Estimates, from a fitted model

Columns: ML-estimated thermal conductivity [W/(m K)]; ML-estimated volume per atom [Å³]
Nb2PdO6 (niobium palladium oxide) 5.00, 11.76
KSe2Br5 0.70, 32.2
Fe2W4O11 (space group P21/c) 6.2, 11.09
AlO4Rb5 1.06, 21.2
Y3Cu6Si2 (yttrium copper silicide) 14.3, 16.69
scandium pyrogermanate 7.2, 12.13
LiBiCd 2.51, 25.6
KGdY2Mo3O14 2.94, 13.88
Fe2Ge2Se7 2.92, 23.2
C6H2IBr3 2.08, 18.68
YbCu2Pb2 intermetallic 28.4, 21.9
Cu2WS5 (copper tungsten sulfide) 5.2, 21.9
TmSbS 14.2, 23.1
Bi2Se7Zr2 1.26, 26.6
P2SO7 3.55, 13.21
tellurium tetrabromide 0.54, 35.4
lead(IV) sulfide 1.46, 23.6
Ce6CoTe2 1.17, 29.4
CaSiAs2 5.0, 23.4
K3PS2Se2 0.88, 28.9
FeSe4Cl2 1.29, 25.9
Ca0.4Sr0.6F2 (calcium strontium fluoride) 3.95, 15.11
PbTe0.96S0.04 1.82, 33.0
CuRh0.6Pt1.4Se4 (copper rhodium platinum selenide) 1.83, 19.62